# Surrogate-model predictions for known or invented materials

## Sb(0001) on polar orthorhombic hafnia-structured ZrO2(110)
ML-r2SCAN+rVV10 with HSE06 band edges results
electron barrier height: 2.85 eV

## CuPd(110) on LiAlO2(100)
ML-r2SCAN+rVV10 with HSE06 band edges results
electron barrier height: 2.71 eV